Output of a DFT surrogate for materials that may not exist:

Q: What does ML-r2SCAN+rVV10 give for rhombohedral Al2O3 (01-12) covered by ScSb (100) (remark: this method failed a lab check)?
A: The interfacial work of separation is 0.90 J/m².

Task: estimate the ML-r2SCAN+U on a learned potential's paths result for vacancy-mediated O self-diffusion in La3Lu3V3GaO18 in Ia-3 (ion charge: -2, path: the easiest).
Answer: diffusion barrier 0.66 eV

Task: estimate the ML-r²SCAN result for amorphous Mo57B33Si10 (remark: a learned potential made the glass).
Answer: energy of formation ΔEf -0.10 eV atom⁻¹

Task: estimate the ML-r2SCAN+rVV10 result for Y2O3 (110) covered by MgSe (100) (remark: this method failed a lab check).
Answer: interfacial work of separation 0.95 J/m²

Task: estimate the ML-r²SCAN result for Ba3Ag2In3 in Cmcm.
Answer: modulus of elasticity in shear 11.2 GPa

Task: estimate the ML-r²SCAN result for the (10-11) surface plane of Mn3Ni2 in R-3m.
Answer: surface energy 1.95 J/m²

Q: What does ML-r2SCAN+rVV10 give for Sc4GeS2 in Cmcm?
A: The bulk modulus B is 97 GPa.

Task: estimate the ML-r2SCAN+rVV10 result for Cu2CdSnTe4 (101) covered by CsBr (110) (remark: this method failed a lab check).
Answer: interfacial work of separation 0.32 J/m²

Q: What does ML-r2SCAN+rVV10 give for CuPd (110) in contact with orthorhombic perovskite-type LaGaO3 (120) (remark: this method failed a lab check)?
A: The interfacial work of separation is 1.35 J/m².

Task: estimate the ML-r²SCAN result for Sc3Rh4As4 in P-42m.
Answer: bulk modulus B 143 GPa

Task: estimate the ML-r²SCAN result for YbAs3O9 in P321.
Answer: enthalpy of formation -1.73 eV atom⁻¹

Task: estimate the ML-DD-RSH-CAM result for the Sb vacancy (VSb) in LiMgSb in P6_3mc (remark: further charges may be stable).
Answer: (+1/0) level relative to the valence band maximum 1.19 eV

Q: What does ML-r²SCAN give for Al2B in P-3m1?
A: The ωp is 8.51 eV.

Q: What does ML-r2SCAN+rVV10 give for melt-quenched amorphous S-As-Sb (26 at.% As and 9 at.% Sb, balance S) (remark: a learned potential made the glass)?
A: The E-modulus is 15.0 GPa.

Q: What does ML-r²SCAN give for the (01-11) surface plane of Sr3Mg8Y(VO4)8 in P3?
A: The surface energy is 0.84 J/m².

Q: What does ML-r²SCAN give for Nb6Fe6Bi3Sb in Pmmm?
A: The enthalpy of formation is 0.06 eV atom⁻¹.

Task: estimate the ML-r2SCAN with HSE06's shift result for melt-quenched amorphous Ta-Se-Si (25 at.% Se and 21 at.% Si, balance Ta) (remark: a learned potential made the glass; this method failed a lab check).
Answer: predicted Tauc optical gap 2.57 eV

Task: estimate the ML-r²SCAN result for the (11-21) surface plane of Zr3Ge2N2 in P-3m1.
Answer: work function φ 3.53 eV

Task: estimate the ML-r2SCAN+rVV10 result for P42/mnm ZnF2(100) on P63/mmc GaS(0001) (remark: this method failed a lab check).
Answer: interfacial work of separation 0.22 J/m²

Task: estimate the ML-r²SCAN result for La12In3Ni4Ge8Pt9 in P-62m.
Answer: bulk modulus B 95 GPa

Task: estimate the ML-r²SCAN result for amorphous Fe42B24Ge22C12 (remark: a learned potential made the glass).
Answer: density (d) 6.50 g/cm3

Task: estimate the ML-r2SCAN+rVV10 result for melt-quenched amorphous YMgON (36.6 at.% Y, 5 at.% Mg, 55.5 at.% O and 2.9 at.% N) (remark: a learned potential made the glass).
Answer: E-modulus 110 GPa

Q: What does ML-r2SCAN+rVV10 give for melt-quenched amorphous aluminum tellurium silicon oxide (Al0.77Te0.19Si0.04O1.615) (remark: a learned potential made the glass)?
A: The E-modulus is 120 GPa.

Task: estimate the ML-r²SCAN result for melt-quenched amorphous S-La-Se (35 at.% La and 15 at.% Se, balance S) (remark: a learned potential made the glass).
Answer: DC dielectric constant 22.6

Task: estimate the ML-r2SCAN+rVV10 result for monoclinic Ga2O3 (100) covered by Ca3PN (110) (remark: this method failed a lab check).
Answer: interfacial work of separation 0.89 J/m²

Q: What does ML-r2SCAN+rVV10 and PBEsol+U give for PdNiP2S6 in P2/c?
A: The low-frequency dielectric constant is 10.6.

Task: estimate the ML-r2SCAN+rVV10 result for amorphous Bi60B33N7 at 2.285 g/cm³ (remark: a learned potential made the glass).
Answer: energy of formation ΔEf 0.11 eV atom⁻¹

Q: What does ML-r2SCAN+rVV10 with HSE06 band edges give for Mg (0001) in contact with rhombohedral trifluoride-type AlF3 (10−10)?
A: The n-type barrier height is 2.28 eV.

Task: estimate the ML-r2SCAN+rVV10 with HSE06 band edges result for monolayer MoSSe (Se side down) on VN(100) (remark: this method failed a lab check).
Answer: n-type barrier height 0.45 eV

Task: estimate the ML-r²SCAN result for In4ZnBi2 in P6_3mc.
Answer: enthalpy of formation 0.06 eV atom⁻¹

Q: What does ML-HSE06+SOC give for the Si0.125Ge0.875/Si0.4375Ge0.46875Sn0.09375 heterojunction on Ge(110) (remark: this method failed a lab check)?
A: The valence band offset ΔEv (positive if lower in Si0.4375Ge0.46875Sn0.09375) is 0.12 eV.

Task: estimate the ML-r2SCAN+rVV10 result for Pb3ZrO5 in Pmma.
Answer: mh 1.32 mₑ